Surrogate-model predictions

Q: What does surrogate r²SCAN+rVV10 give for FeCo (110) on top of HfMo2 (110)?
A: The interfacial work of separation is 4.44 J m⁻².

Q: What does surrogate r²SCAN+rVV10 give for HoS (100) on top of ZrRu (110)?
A: The interfacial work of separation is 2.15 J m⁻².

Q: What does surrogate r²SCAN+rVV10 give for Pt (111) deposited on LaAlO3 (10−10) (remark: this method failed a lab check: a work of adhesion's change between two substrates)?
A: The interfacial work of separation is 1.12 J m⁻².

Task: estimate the surrogate r²SCAN+rVV10 result for InGaO3 (0001) on top of BaMoO4 (101).
Answer: interfacial work of separation 0.62 J m⁻²